Estimated by a model fitted to DFT

crystal; space group; system; functional; remark; result
m-hafnium oxide; -; Cd–N defect pair (Cd_Hf–Nᵢ); ML-hybrid DFT (HSE06); shallow levels aren't counted; charge-state transition level (+3/+1) referenced to the VBM 0.49 eV
3C-silicon carbide; -; Sn–Sn defect pair (Sn_Si–Sn_Si); ML-estimated hybrid DFT (HSE06); -; complex binding energy for neutral defects (isolated defects minus complex) -0.19 eV
gallium arsenide (GaAs); -; P–Zn defect pair (P_Ga–Zn_Ga); ML-hybrid DFT (HSE06); -; complex binding energy for P_Ga⁺² + Zn_Ga⁻¹ ⇌ (P_Ga-Zn_Ga)⁺¹ (isolated defects minus complex) 0.62 eV
silicon (Si); -; Si–Si defect pair (Siᵢ–Siᵢ); ML-hybrid DFT (HSE06); shallow levels aren't counted; charge-state transition level (+1/0) under the CBM 0.77 eV
α-tin monoxide; -; Sb–Y defect pair (Sb_Sn–Y_Sn); ML-hybrid DFT (HSE06); -; complex binding energy for p-type limit, E_F = E_v (isolated defects minus complex) -0.17 eV
indium phosphide (InP); -; migration of the He interstitial, neutral; ML-estimated DFT (r2SCAN); -; migration barrier 0.8 eV
orthorhombic disilicon dinitride oxide; Cmc2₁, orthorhombic; migration of the Bi interstitial, +1 charge state; surrogate DFT (r2SCAN); -; migration barrier 1.01 eV
alpha-quartz silica; P3₂21, trigonal; F–N defect pair (Fᵢ–Nᵢ); ML-hybrid DFT (HSE06); -; complex binding energy for Fᵢ⁻¹ + Nᵢ⁺¹ ⇌ (Fᵢ-Nᵢ)⁰ (isolated defects minus complex) 2.6 eV
carbon (C); Fd-3m, cubic; P–O defect pair (P_C–Oᵢ); estimated hybrid DFT (HSE06); -; complex binding energy for neutral defects (isolated defects minus complex) 0.85 eV
HfZrO4; Pc; S migration by the interstitial mechanism, ordered ferroelectric, charge 0; ML-estimated DFT (r2SCAN); -; migration barrier 0.88 eV
SrTiO3; I4/mcm; F migration by the interstitial mechanism, tetragonal, charge +1; ML-estimated hybrid DFT (HSE06); -; migration barrier 2.29 eV
monoclinic zirconia; P2₁/c, monoclinic; diffusion of O-site As via O vacancies, -1 charge state; ML-predicted DFT (r2SCAN); -; migration barrier 2.9 eV